Neural-network predictions

BaCe₁₂O₂₄ in R-3
functional: ML-r2SCAN
predicted band gap: 0.00 eV

junction between Ga₀.₁₈₇₅Al₀.₈₁₂₅N and Zn₀.₈₇₅Cd₀.₁₂₅O, (0001) orientation, at the in-plane lattice constant of GaN
functional: ML-HSE06 + spin-orbit coupling
remark: this method failed a lab check
hole barrier from the first layer into the second: -0.60 eV

MnNi3Ge2 in P-3m1
functional: ML-r2SCAN, quasi-harmonic to first order
mean linear thermal expansion at 300 K by r2SCAN: 17.6 10⁻⁶/K

C₃H₅ClN₂O in P2₁/c
functional: ML-r2SCAN+rVV10
hole mass: 6.5 m_e

Nb2IrS6 in C2/m, (100) surface
functional: ML-r2SCAN
work function: 5.86 eV

HgY2SiO6 in C2
functional: ML-r2SCAN
predicted band gap: 2.66 eV

Co₂O₇Pd₂ in Fd-3m
functional: ML-r2SCAN+U
remark: without LO-TO splitting
highest zone-center phonon frequency: 726 cm-1

V12CrSn3 in Pmmm
functional: ML-r2SCAN
bulk modulus: 147 GPa